Predictions of a model fitted to DFT for possibly hypothetical materials (not first-principles results).

According to ML-HSE, the (100) surface of PtH14C10O4 (P-1) (from the bulk band edges) has an ionization energy of 5.6 eV.

At the ML-r²SCAN level, the (11-2) surface of Ca2ZnIn2 (C2/m) shows a surface energy of 0.7 J/m2.

At the ML-r2SCAN+rVV10 with HSE06 band edges level, rock-salt LiF(100)/monoclinic Cu2SiSe3(010) shows a valence offset (film less substrate) of -5.3 eV.

At the ML-HSE level, a Cl_O center in rhombohedral Mg3P2O8 (R-3m) (remark: further charges may be stable) shows a transition level above valence band (+1/0) of 5.1 eV.

At the ML-GGA-PBEsol level, orthorhombic PdNiLaBa (Pmmn) shows a phonon-limited resistivity at 300 K of 39 μΩ cm.

At the ML-r²SCAN level, Nb2O5–TiO2–GeO2 glass (50.4 mol% Nb2O5, 42.1 mol% TiO2, 7.5 mol% GeO2) (remark: a learned potential made the glass) shows a static dielectric constant of 25.

According to ML-GW (G₀W₀@HSE06), tetragonal InCu2BS4 (I-4) has an estimated band gap of 2.5 eV.

At the ML-r²SCAN level, ScZr/amorphous SiO2 (remark: a learned potential made the glass; this method failed a lab check) shows an effective work function of 3.4 eV.